Calculated results with some random noise added

Q: What does approximate HSE06 give for Al on Hf's site next to interstitial H in monoclinic HfO2?
A: The binding energy when E_F lies at mid-gap is 1.29 eV.

Q: What does approximate HSE06 give for a nearest-neighbor pair of zinc substituting for gallium and substitutional silicon on the gallium sublattice in In0.5Ga0.5As, with In and Ga in alternate (001) planes (the real alloy is mostly random)?
A: The equilibrium binding energy at the conduction band's bottom is 0.08 eV.

Q: What does approximate HSE06 give for the C_B-S_N pair in c-BN (remark: C_B–S_N(0) can rearrange into a lower defect; C_B–S_N can rearrange into a lower defect)?
A: The binding energy (positive if they attract) (between neutral defects) is 2.2 eV.

Task: estimate the approximate HSE06 result for the first-neighbour pair formed by one C atom in place of a host O atom and Nb on the Zr sublattice in monoclinic ZrO2 (remark: C_O–Nb_Zr(+7) may not be converged; C_O(+6) may not be converged).
Answer: binding energy (positive if they attract) (C_O(+6) + Nb_Zr(+1) → C_O–Nb_Zr(+7)) -0.65 eV

Q: What does approximate HSE06 give for the nearest-neighbour pair of the Hf_Al substitutional defect and Hf on the Al sublattice in α-Al2O3?
A: The energy lowering upon pairing, Hf_Al(-1) + Hf_Al(-1) → Hf_Al–Hf_Al(-2) is 1.66 eV.

Task: estimate the approximate HSE06 result for N on C's site next to Sn on C's site in C (Fd-3m).
Answer: pair binding energy (N_C(+1) + Sn_C(0) → N_C–Sn_C(+1)) 1.51 eV

Q: What does approximate HSE06 give for a single Si vacancy next to the V_Si defect in 4H-SiC (P63mc) (remark: v_Si–v_Si(-4) can rearrange into a lower defect; v_Si–v_Si(-4) may not be converged; v_Si(-4) may not be converged; v_Si can rearrange into a lower defect)?
A: The binding energy evaluated at the conduction band's bottom is -2.64 eV.